Formula, Symmetry, Functional, Debye-averaged speed of sound [km s⁻¹]
Ba3Po2Se, P-3m1, ML-r²SCAN+rVV10, 2.0
tetragonal Sc4La4Si7, I4/mmm, ML-DFT (r2SCAN), 3.7
orthorhombic V2IrSi, Cmmm, ML-DFT (r2SCAN), 3.8
hexagonal Y3Mg3RuGa2, P-62m, ML-DFT (r2SCAN), 3.1
tetragonal La2Cr5Sn2, P4/mmm, ML-DFT (r2SCAN), 2.7
orthorhombic BaSrIn3, Cmcm, ML-DFT (r2SCAN), 2.1
rhombohedral SrY2Sc2Al2Ag, R3m, ML-DFT (r2SCAN), 2.9
orthorhombic ZrCuZn2, Cmcm, ML-DFT (r2SCAN), 3.0
Au2NbVTe4, P-6m2, ML-DFT (r2SCAN), 2.0
Y2Ni2Ga, Immm, ML-DFT (r2SCAN), 2.7
orthorhombic Y2GaGe, Amm2, ML-DFT (r2SCAN), 3.6
tetragonal SnSb2, P4/nmm, ML-r²SCAN+rVV10, 2.1
tetragonal HfIr2Si2, I4/mmm, ML-DFT (r2SCAN), 3.2
hexagonal ZrNb2GaB8, P6/mmm, ML-DFT (r2SCAN), 5.5
triclinic Sr6YGa(BSn3)6, P-1, ML-r²SCAN+U, 2.5
tetragonal Y2PtRuSi2, P-4m2, ML-DFT (r2SCAN), 3.3